Within ML-r2SCAN+rVV10 with HSE06 band edges, stannite Ag₂ZnSnS₄(001) covered by monoclinic Al₂O₃(100) is found to have a conduction band step from Ag₂ZnSnS₄ to Al₂O₃ of 2.46 eV.
Within ML-r²SCAN, CaSe2 (space group P21/c) is found to have a Fröhlich α (electrons) of 0.99.
Within ML-r2SCAN+rVV10, a film of fcc Th(111) on tetragonal SnO₂(101) is found to have a shortest nearest-neighbour distance across the interface of 2.19 angstrom.
K–Si–La–O–N glass (20.6 at.% K, 16.6 at.% Si, 13.1 at.% La, 23.4 at.% O and 26.4 at.% N) was studied in ML-r2SCAN+rVV10 (remark: a learned potential made the glass), where its average coordination number of the cations equals 5.32.
Within ML-r2SCAN+rVV10, AlYAg₂Te₄ (space group I-4) is found to have a Debye temperature of 133 K.
Ra₃Te₂O₉ (space group P6₃/mmc) was studied in ML-r²SCAN, where its IR intensity summed over all modes equals 7604 km/mol.
Within ML-r²SCAN, CaLaGe (space group I4/mmm) is found to have a 550 nm reflectance of 46.7 %.
Within ML-r2SCAN+rVV10, a neutral vacant gallium site in Ga₂SnBi₂ (space group C2/m) (under gallium-rich conditions) is found to have a change in net magnetisation of 0.00 Bohr magnetons.
Y2RuMg4 (space group P4/nmm) was studied in ML-r²SCAN, where its luminous transmittance of a 10 nm thick film equals 25.6 %.
SnMn₂O₄ (space group Pnma) was studied in ML-r2SCAN+rVV10 and PBEsol+U, where its ω_LO,max equals 687 cm-1.
Within ML-r²SCAN, AgBS₂ (space group I-42d) is found to have a largest longitudinal component of the piezoelectric stress tensor in any direction of 0.26 C/m2.
LuBa₂₆O₂₆N (space group Fm-3m) was studied in ML-r2SCAN + spin-orbit coupling, where its spin-splitting strength α in the conduction band equals 0.0000 eV Å.